Estimated by a model fitted to DFT

Calculations on a complex of a F atom occupying an O site and Fe on the Hf site in monoclinic HfO2 with ML-HSE06 yield a pair binding energy (F_O(+1) + Fe_Hf(0) → F_O–Fe_Hf(+1)) of 0.18 eV.

Calculations on one Zn atom in place of a host Ga atom and an interstitial Cu atom on neighbouring sites in wurtzite GaN with ML-predicted HSE06 yield a binding energy (positive if they attract) (between neutral defects) of 3.79 eV.